Calculated results with some random noise added

{"compound": "A-type La2O3", "system": "hafnium substituting for lanthanum next to interstitial oxygen (Hf(La)–O(i))", "method": "approximate HSE06", "pair binding energy for Hf(La)^{•} + O(i)′′ -> (Hf(La)–O(i))′ (positive means attraction) [eV]": 1.21}
{"compound": "β-Si3N4", "system": "germanium substituting for silicon next to titanium substituting for silicon (Ge(Si)–Ti(Si))", "method": "approximate HSE06", "remark": "Ge_Si–Ti_Si(-3) has rearranged away from the named sites; some electrons of Ge_Si–Ti_Si(-3) may be the host's own", "pair binding energy for Ge(Si)′′ + Ti(Si)′ -> (Ge(Si)–Ti(Si))′′′ (positive means attraction) [eV]": -0.78}